AgZnGaSe₃ (Cm) by ML-r²SCAN+rVV10 and r²SCAN → average energy of the polar longitudinal-optic modes 27.9 meV
InAsO₄ (I4₁/acd) by ML-DFT (r2SCAN) → average energy of the polar longitudinal-optic modes 56.6 meV